Estimates for ideal, clean interfaces

We ran estimated r²SCAN+rVV10 on Li₂S(110) on a NaCl(100) substrate and found that its ideal work of separation (W_sep) is 0.47 J m⁻².
We ran estimated r²SCAN+rVV10 on Cmcm YSi(111) on Pnma HfSi(001) and found that its ideal work of separation (W_sep) is 2.13 J m⁻².
When MgO(100) on an OsAs₂(101) substrate is calculated with estimated r²SCAN+rVV10, the ideal work of separation (W_sep) is 0.66 J m⁻².
We ran estimated r²SCAN+rVV10 on the Mo(110)/Pt-ended PtCoO₂(0001) (delafossite type) interface (remark: this method has passed no lab check, and failed one on pairs that react) and found that its separation work is 6.61 J m⁻².